Machine-learning estimates, not calculations

At the ML-HSE06 level, substitutional Fe on the Al site next to an extra Cu atom between lattice sites in alpha-Al2O3 shows a binding energy for Fe_Al(0) + Cu_i(+2) → Fe_Al–Cu_i(+2) of 0.39 eV.
According to estimated HSE06, the 1NN complex of P at a site normally held by Si with the Mn-on-Si substitution in silicon (remark: shallow levels aren't counted) has a location of ε(+1/0) above the valence band edge of 0.51 eV.
According to ML-estimated HSE06, substitutional S on the O sublattice next to a F atom at an interstitial site in alpha-quartz SiO2 [P3221] (remark: shallow levels aren't counted) has a ε(0/-1) measured down from the conduction band edge of 4.34 eV.
According to ML-estimated HSE06, the 1NN complex of one Zr atom in place of a host Hf atom with the H_i defect in monoclinic HfO2 has an energy gain upon Zr_Hf(0) + H_i(-1) → Zr_Hf–H_i(-1) of 0.11 eV.
At the ML-predicted r2SCAN level, the Sc_C–V_C complex carrying total charge +3 in 4H-SiC shows an activation energy for migration of 4.79 eV.
According to surrogate HSE06, Li in place of one Sc atom paired with a Sc vacancy in bixbyite Sc2O3 has an association energy for Li_Sc(-2) + v_Sc(0) → Li_Sc–v_Sc(-2) of 0.68 eV.
According to estimated HSE06, Cd on Al's site next to Y on Al's site in wurtzite AlN [P63mc] has a binding energy with pair and constituents neutral of 0.08 eV.
At the ML-HSE06 level, the nearest-neighbour pair of a single H interstitial and Cl occupying one O site in cubic Y2O3 [Ia-3] shows an energy released by the reaction Cl_O(+1) + H_i(+1) → Cl_O–H_i(+2) of -0.03 eV.
At the ML-predicted HSE06 level, the Br-on-N substitution and Mg on the Ga sublattice on neighbouring sites in wurtzite GaN [P63mc] shows an equilibrium binding energy at mid-gap of 1.34 eV.
At the surrogate HSE level, a vacancy of C next to interstitial vanadium (V, which isn't a vacancy) in C [Fd-3m] (remark: shallow levels aren't counted) shows a (+1/+2) level relative to the valence band maximum of 0.37 eV.
According to estimated HSE06, the nearest-neighbour pair of substitutional Si on the Ga site and K on the Ga sublattice in β-Ga2O3 has a binding energy (positive if they attract) (K_Ga(0) + Si_Ga(+1) → K_Ga–Si_Ga(+1)) of 0.57 eV.
According to estimated HSE06, the interstitial Al atom carrying total charge +1 in TiO2 [P42/mnm] (rutile) has a long-range migration barrier of 1.31 eV.
At the surrogate r2SCAN level, interstitial Ta [+2] in In2O3 (bixbyite) shows a long-range migration barrier of 1.74 eV.
According to ML-predicted HSE06, the first-neighbour pair formed by the Hf_Sn substitutional defect and Mg on the Sn sublattice in rutile SnO2 (remark: shallow levels aren't counted) has a transition level below conduction band (+1/0) of 2.4 eV.
According to surrogate HSE06, the 1NN complex of the B_Mg substitutional defect with C occupying one O site in rock-salt MgO has a stabilization energy of the pair in B_Mg(+1) + C_O(-1) → B_Mg–C_O(0) of 2.62 eV.
At the ML-estimated HSE06 level, Ga on Hf's site next to interstitial Mn in Hf0.5Zr0.5O2 in hafnia's polar orthorhombic form, with Hf and Zr in alternate (001) planes shows a charge-conserving binding energy for Ga_Hf(-1) + Mn_i(-1) → Ga_Hf–Mn_i(-2) of 0.43 eV.
At the estimated HSE06 level, the La_Si-Si_N pair in β-Si3N4 (remark: shallow levels aren't counted) shows a transition level above valence band (0/-2) of 4.09 eV.
According to ML-HSE06, the complex formed by a B atom occupying a Ga lattice site and the vanadium interstitial in cubic GaAs has a binding energy of the complex (positive means attraction) for (B(Ga)–vanadium(i)) (q = +1) formed from B(Ga) (q = 0) + vanadium(i) (q = +1) of 0.19 eV.
According to ML-estimated HSE06, C on O's site next to interstitial Li in rutile GeO2 has a binding energy (positive if they attract) (between neutral defects) of 2.16 eV.
At the estimated HSE06 level, As on O's site next to Y on Be's site in wurtzite BeO shows a binding energy of the +2 complex of 0.12 eV.
According to estimated HSE06, the Mg-on-Zr substitution and Se substituting for O on neighbouring sites in monoclinic ZrO2 (remark: shallow levels aren't counted) has a transition level above valence band (+4/+2) of 0.88 eV.
At the ML-estimated HSE06 level, a nearest-neighbor pair of Ca in place of one Zr atom and an Ag atom occupying a Zr site in ZrSiO4 [I41/amd] shows a binding energy (Fermi level at mid-gap) of -1.63 eV.
At the ML-r2SCAN level, Se_F–V_F pair [-2] in fluorite CaF2 shows a kinetic barrier to long-range diffusion of 3.51 eV.